Surrogate-model predictions

ML-estimated HSE06 predicts that a pair made of silicon on the carbon site and lithium at an interstitial site in 4H-SiC has a binding energy of the complex (> 0 is attractive) for (Si$_\text{C}$-Li$_\text{i}$)[+] formed from Si$_\text{C}$[0] + Li$_\text{i}$[+] of 0.36 eV.
estimated HSE06 gives a pair made of silver substituting for zirconium and calcium substituting for zirconium in monoclinic ZrO$_2$ in P2$_1$/c a binding energy of the complex (> 0 is attractive) for (Ag$_\text{Zr}$-Ca$_\text{Zr}$)[5-] formed from Ag$_\text{Zr}$[3-] + Ca$_\text{Zr}$[2-] of -0.86 eV.
ML-estimated r2SCAN gives S migration by the vacancy mechanism in Co in P63/mmc (hcp, on Co's site, paired with a vacancy of Co) a migration barrier of 0.79 eV.
ML-estimated HSE06 predicts that a pair made of fluorine substituting for oxygen and vanadium at an interstitial site in cassiterite (SnO$_2$) (remark: shallow levels aren't counted) has a triple donor level (3+/2+) above E$_v$ of 2 eV.